A fitted model's guesses for known or invented materials:

Calculations on amorphous Ge-As-Te-Se (27 at.% As, 26 at.% Te and 8 at.% Se, balance Ge) with ML-r2SCAN+D3 (remark: a learned potential made the glass) yield a ΔE_form of 0.06 eV per atom. With ML-DFT-r2SCAN, we obtain for amorphous Si48Y23Ta22Ti7 oxide (remark: a learned potential made the glass) a ΔE_form of -3.13 eV per atom. With ML-DFT-r2SCAN, we obtain for amorphous Si54Y35Ta11 oxynitride with 5% N (remark: a learned potential made the glass) a ΔE_form of -3.12 eV per atom. Calculations on amorphous TaMgON (26.1 at.% Ta, 5.3 at.% Mg, 64.4 at.% O and 4.1 at.% N) with ML-DFT-r2SCAN (remark: a learned potential made the glass) yield a ΔE_form of -2.75 eV per atom. With ML-DFT-r2SCAN, we obtain for amorphous Si-Y-O (cation ratio Si:Y = 86:14) (remark: a learned potential made the glass) a ΔE_form of -3.02 eV per atom. With ML-r2SCAN+D3, we obtain for amorphous Se-Ge-As (22 at.% Ge and 18 at.% As, balance Se) (remark: a learned potential made the glass) a ΔE_form of -0.11 eV per atom. Calculations on amorphous SiYTiON (25.7 at.% Si, 7.4 at.% Y, 3.7 at.% Ti, 50 at.% O and 13.3 at.% N) with ML-DFT-r2SCAN (remark: a learned potential made the glass) yield a ΔE_form of -2.67 eV per atom. With ML-r2SCAN+D3, we obtain for amorphous Si-Se-Te-Ge (16 at.% Se, 16 at.% Te and 10 at.% Ge, balance Si) (remark: a learned potential made the glass) a ΔE_form of -0.11 eV per atom. With ML-DFT-r2SCAN, we obtain for amorphous SiScON (27.3 at.% Si, 8.6 at.% Sc, 57 at.% O and 7 at.% N) (remark: a learned potential made the glass) a ΔE_form of -2.84 eV per atom. With ML-r2SCAN+D3, we obtain for amorphous S-Ge-Ga (33 at.% Ge and 20 at.% Ga, balance S) (remark: a learned potential made the glass) a ΔE_form of -0.32 eV per atom. With ML-DFT-r2SCAN, we obtain for amorphous scandium silicon oxide (Sc0.55Si0.45O1.725) (remark: a learned potential made the glass) a ΔE_form of -3.31 eV per atom. With ML-DFT-r2SCAN, we obtain for amorphous Si-Al-Mg-O (cation ratio Si:Al:Mg = 91:7:2) (remark: a learned potential made the glass) a ΔE_form of -2.92 eV per atom. With ML-DFT-r2SCAN, we obtain for amorphous TiTaON (19.9 at.% Ti, 13.9 at.% Ta, 49.7 at.% O and 16.6 at.% N) (remark: a learned potential made the glass) a ΔE_form of -2.22 eV per atom. With ML-DFT-r2SCAN, we obtain for amorphous Si-La-Al-O (cation ratio Si:La:Al = 84:10:6) (remark: a learned potential made the glass) a ΔE_form of -3.01 eV per atom. Calculations on amorphous lanthanum silicon aluminum oxide (La0.63Si0.21Al0.16O1.605) with ML-DFT-r2SCAN (remark: a learned potential made the glass) yield a ΔE_form of -3.47 eV per atom. Calculations on amorphous Si64Sc36 oxide with ML-DFT-r2SCAN (remark: a learned potential made the glass) yield a ΔE_form of -3.15 eV per atom. With ML-DFT-r2SCAN, we obtain for amorphous MgSiON (28.2 at.% Mg, 16.6 at.% Si, 43.1 at.% O and 12.2 at.% N) (remark: a learned potential made the glass) a ΔE_form of -2.47 eV per atom. Calculations on amorphous Si54Mg28Al18 oxide with ML-DFT-r2SCAN (remark: a learned potential made the glass) yield a ΔE_form of -2.96 eV per atom. With ML-DFT-r2SCAN, we obtain for amorphous Si85Al11Ti4 oxide (remark: a learned potential made the glass) a ΔE_form of -2.94 eV per atom. Calculations on amorphous As-Se-Te (39 at.% Se and 20 at.% Te, balance As) with ML-r2SCAN+D3 (remark: a learned potential made the glass) yield a ΔE_form of 0.03 eV per atom. With ML-DFT-r2SCAN, we obtain for amorphous Si37Y33Al30 oxide (remark: a learned potential made the glass) a ΔE_form of -3.29 eV per atom. With ML-DFT-r2SCAN, we obtain for amorphous SiTiSrON (25.9 at.% Si, 6.5 at.% Ti, 5.7 at.% Sr, 45.2 at.% O and 16.7 at.% N) (remark: a learned potential made the glass) a ΔE_form of -2.47 eV per atom. Calculations on non-crystalline Al–La–Ta–Si–O (24.5 at.% Al, 6 at.% La, 4.2 at.% Ta, 3 at.% Si and 62.3 at.% O) with ML-DFT-r2SCAN (remark: a learned potential made the glass) yield a ΔE_form of -3.21 eV per atom. With ML-r2SCAN+D3, we obtain for amorphous Se-Te-Si-Sb (22 at.% Te, 20 at.% Si and 11 at.% Sb, balance Se) (remark: a learned potential made the glass) a ΔE_form of -0.22 eV per atom.